Machine-learning estimates, not calculations

Q: What does estimated r²SCAN+rVV10 give for ZnO(11-20) on a Ba3V2O8(01-15) substrate?
A: The work of separation is 0.9 J/m².

Task: estimate the estimated r²SCAN+rVV10 result for HfB12(110) on a LuMg(110) substrate.
Answer: work of separation 4.6 J/m²

Task: estimate the estimated r²SCAN+rVV10 result for Sr(111) on NiSi2(111) (fluorite structure) (remark: this method has passed no lab check, and failed one on pairs that react).
Answer: work of separation 2 J/m²

Task: estimate the estimated r²SCAN+rVV10 result for NbGa3(001) on a CuAlTe2(001) substrate (remark: this method failed a lab check: work of separation).
Answer: work of separation 1.6 J/m²

Q: What does estimated r²SCAN+rVV10 give for Ti2GaC(0001) on an IrSi(011) substrate?
A: The work of separation is 4.7 J/m².

Q: What does estimated r²SCAN+rVV10 give for LiF(001) with a Sr(001) overlayer (remark: this method failed a lab check: a work of adhesion's change between two substrates)?
A: The work of separation is 0.2 J/m².

Task: estimate the estimated r²SCAN+rVV10 result for Co-terminated CoSi(111) with a Pt(111) overlayer (remark: this method has passed no lab check, and failed one on pairs that react).
Answer: work of separation 3.8 J/m²

Task: estimate the estimated r²SCAN+rVV10 result for VSi2(11−21) with a Ta(110) overlayer (remark: this method has passed no lab check, and failed one on pairs that react).
Answer: work of separation 4.3 J/m²

Q: What does estimated r²SCAN+rVV10 give for Ac(110) on a Sn(101) substrate?
A: The work of separation is 2.2 J/m².

Task: estimate the estimated r²SCAN+rVV10 result for Co2B(211) on a Rh(111) substrate.
Answer: work of separation 5 J/m²

Q: What does estimated r²SCAN+rVV10 give for SrNbO3(010) on an Au(100) substrate?
A: The work of separation is 1.9 J/m².

Q: What does estimated r²SCAN+rVV10 give for P6/mmm AlB2(0001) on P6/mmm FeSn(10-10)?
A: The work of separation is 2.6 J/m².

Task: estimate the estimated r²SCAN+rVV10 result for PrB6(111) on a NiSb(10-10) substrate.
Answer: work of separation 1 J/m²

Q: What does estimated r²SCAN+rVV10 give for ZnAl2S4(100) on a KI(100) substrate?
A: The work of separation is 0.3 J/m².

Q: What does estimated r²SCAN+rVV10 give for Cu3Sn(021) on a PaAs2(001) substrate?
A: The work of separation is 1.4 J/m².

Q: What does estimated r²SCAN+rVV10 give for MoGe2(001) on a PbTe(111) substrate (remark: this method failed a lab check: work of separation)?
A: The work of separation is 1.1 J/m².

Task: estimate the estimated r²SCAN+rVV10 result for P2/c MgWO4(010) on P63/mmc InSe(0001).
Answer: work of separation 0.3 J/m²

Q: What does estimated r²SCAN+rVV10 give for YAlO3(100) with a Pd(111) overlayer (remark: this method failed a lab check: a work of adhesion's change between two substrates)?
A: The work of separation is 1.4 J/m².

Task: estimate the estimated r²SCAN+rVV10 result for AgBr(100) on an IrP3(100) substrate.
Answer: work of separation 0.8 J/m²

Task: estimate the estimated r²SCAN+rVV10 result for P213 RhSi(100) on Fm-3m MgS(100) (remark: this method failed a lab check: work of separation).
Answer: work of separation 0.7 J/m²

Q: What does estimated r²SCAN+rVV10 give for P63/mmc Zr2InN(0001) on P6322 Ni3N(10-11)?
A: The work of separation is 4.9 J/m².

Task: estimate the estimated r²SCAN+rVV10 result for Pbcn W2C(111) on Im-3m Nb(110).
Answer: work of separation 4.7 J/m²

Task: estimate the estimated r²SCAN+rVV10 result for CaO(100) on a CaMoO4(001) substrate.
Answer: work of separation 0.6 J/m²

Q: What does estimated r²SCAN+rVV10 give for tetragonal MoO2(101) on a cubic ZnS(110) substrate (remark: this method failed a lab check: work of separation)?
A: The work of separation is 0.7 J/m².

Q: What does estimated r²SCAN+rVV10 give for I4/mmm WSi2(101) on Pnnm OsAs2(010) (remark: this method failed a lab check: work of separation)?
A: The work of separation is 2.4 J/m².

Q: What does estimated r²SCAN+rVV10 give for VTc(111) on a Ba2ZrS4(001) substrate (remark: this method failed a lab check: work of separation)?
A: The work of separation is 1.7 J/m².

Task: estimate the estimated r²SCAN+rVV10 result for P63/mmc Ho(10-10) on P4/mmm CoPt(100).
Answer: work of separation 4.9 J/m²

Task: estimate the estimated r²SCAN+rVV10 result for hexagonal CdS(11-20) on a rhombohedral InSe(0001) substrate.
Answer: work of separation 0.2 J/m²

Task: estimate the estimated r²SCAN+rVV10 result for Ta2N(0001) on a PbSe(100) substrate (remark: this method failed a lab check: work of separation).
Answer: work of separation 2.6 J/m²

Q: What does estimated r²SCAN+rVV10 give for V5Si3(100) on a MgPd(100) substrate?
A: The work of separation is 3.8 J/m².

Q: What does estimated r²SCAN+rVV10 give for FePt(100) on a RbAlF4(001) substrate (remark: this method failed a lab check: work of separation)?
A: The work of separation is 0.1 J/m².

Q: What does estimated r²SCAN+rVV10 give for BaNbO3(111) on a Rb2PtCl6(111) substrate (remark: this method failed a lab check: work of separation)?
A: The work of separation is 1.7 J/m².